Within ML-PBEsol, the (10-10) facet of AcCo2 (P6/mmm, #191) is found to have a surface energy of 1.39 J/m².
Within ML-r²SCAN with HSE06's shift, glassy Bi0.62Al0.23Zr0.15O1.575 (remark: a learned potential made the glass; this method failed a lab check) is found to have an estimated Tauc gap of 3.39 eV.
Within ML-r2SCAN, BaBe2H6 (P4/mmm, #123) is found to have a shear modulus of 26.7 GPa.
monolayer ZrS2/NbN(100) was studied in ML-r²SCAN+rVV10 with HSE06 band edges (remark: this method failed a lab check), where its electron barrier equals 0.33 eV.